Approximate values: calculated results with some random noise added.

With approximate HSE06, the E_b (> 0 is attractive) for neutral defects for Al on Si's site next to C on Si's site in beta-Si3N4 (P63/m) is about 1.13 eV.
The E_b (> 0 is attractive) for neutral defects obtained with approximate HSE06 for the C-vacancy pair (C_Si–V_Si) in zinc-blende Si0.5Ge0.5 (long-range-ordered alloy) (remark: C_Si–v_Si(0) can rearrange into a lower defect; C_Si–v_Si can rearrange into a lower defect; C_Si(0) can rearrange into a lower defect) is about -0.01 eV.
We consider Sc migration by the vacancy mechanism in InP (F-43m, zinc-blende, on In's site, paired with a vacancy of In, charge -3), for which the approximate r²SCAN 3D migration energy barrier E_m is about 1.65 eV.
Based on approximate r2SCAN+rVV10, the work of separation without relaxation for 1L GaSe on a Ta (110) electrode (remark: the sheet didn't stay whole) is estimated at about 5.4 J m-2.
Density functional theory with approximate r²SCAN puts the 3D migration energy barrier E_m for C diffusing interstitially in cubic Si (No. 227, diamond-cubic, neutral) at about 0.35 eV.
For vacancy-mediated Ge diffusion on the Ta sublattice in cubic Ta (No. 229, bcc), the activation energy of diffusion expected from approximate r²SCAN is about 3.24 eV.
If approximate r²SCAN is used for the Sn-W pair (Sn_Hf–W_Hf) in m-HfO2, the resulting E_b (> 0 is attractive) for (Sn_Hf-W_Hf)′′ formed from Sn_Hf′′ + W_Hf^{×} is 0.1 eV.
For Be substituting for Ga or In at the In0.25Ga0.75As/GaAs(001) interface (impurity sheet density 0.78×10¹⁴ cm⁻²), we find the approximate r²SCAN interface segregation energy with respect to a bulk-like site in In0.25Ga0.75As to be about 0.03 eV.
For P63/mmc BaNiO3(10-10) on Ibam SiS2(100), approximate r2SCAN+rVV10 gives the ideal work of separation as 0.1 J m-2.
For a system consisting of an oxygen–zinc divacancy (V_O–V_Zn) in monoclinic InGaZnO4 (No. 10, long-range-ordered alloy) (remark: the host may rearrange around v_Zn(0)), the approximate HSE06 E_b (> 0 is attractive) for neutral defects is about 5.2 eV.
Approximate r2SCAN+rVV10 | SrCO3 (100) (Pnma) on a CdP2 (100) (Pna21) substrate | ideal work of separation | about 0.24 J m-2
Modelling vacancy-mediated Sn diffusion on the Al sublattice in cubic Al (No. 225, fcc) with approximate r²SCAN, one finds that the monovacancy formation energy is about 1.4 eV.
Evaluating the 3D migration energy barrier E_m for vacancy-mediated Al diffusion on the Zr sublattice in cubic ZrN (No. 225, rock-salt) (remark: The lowest form has the vacancy as far from the guest as the definition allows, so they may repel, and be kept together only by the definition) with approximate r²SCAN gives 3.96 eV.
